Surrogate-model predictions

- GaN, complex of Cl in an interstitial position and Li in an interstitial position: surrogate HSE06 association energy (Cl_{i}[-1] + Li_{i}[+1] → (Cl_{i}–Li_{i})[0], isolated defects minus complex) 0.92 eV
- diamond cubic Si in Fd-3m, La on Si's site next to interstitial Cr: ML-HSE06 association energy (E_F = E_v + E_g/2, isolated defects minus complex) 0.89 eV